Surrogate-model predictions for materials that may not exist.

ML-DFT-r2SCAN predicts that AgGa$_{3}$As$_{2}$Te$_{2}$ in No. 115 has a bulk modulus of 57 GPa.
an ML model of a dielectric-dependent hybrid + SOC predicts that the β-Al$_{0.5}$In$_{0.25}$Ga$_{1.25}$O$_{3}$/β-Al$_{1.25}$Ga$_{0.75}$O$_{3}$ heterojunction grown on β-Al$_{0.5}$Ga$_{1.5}$O$_{3}$(001) (remark: this method failed a lab check) has a conduction-band offset (second layer minus the first layer) of 0.97 eV.